# ML estimates

When Cu6Hg4S15Si5Te5Zn5 (space group I4/mmm) (temperature: 300 K) is calculated with ML-r2SCAN meta-GGA, the k_L (no isotope scattering) is 0.94 W/m-K.
When ClS2 (space group Aem2) (temperature: 300 K) is calculated with ML-r2SCAN+rVV10, the k_L (no isotope scattering) is 1.05 W/m-K.